1. Ti₅Ru₄Pd (space group P4/mmm): ML-r2SCAN predicted band-gap energy (incl. SOC) 0.0 eV
2. RhPdAl4 (space group C2/m): ML-r2SCAN predicted band-gap energy (incl. SOC) 0.0 eV
3. Ca₃TiZn₂ (space group P4/mmm): ML-r2SCAN predicted band-gap energy (incl. SOC) 0.0 eV
4. Ba2Y3BF16 (space group P-1): ML-HSE06 predicted band-gap energy (incl. SOC) 9.1 eV
5. LiBiS₂ (space group R-3m): ML-HSE06 predicted band-gap energy (incl. SOC) 1.3 eV
6. tellurium trioxide (TeO₃) (space group C2/m): ML-HSE06 predicted band-gap energy (incl. SOC) 4.0 eV
7. Nb₂IrTe₅ (space group Cmcm): ML-r2SCAN+rVV10 predicted band-gap energy (incl. SOC) 0.0 eV
8. NaCaScWO₆ (space group P2₁): ML-HSE06 predicted band-gap energy (incl. SOC) 4.6 eV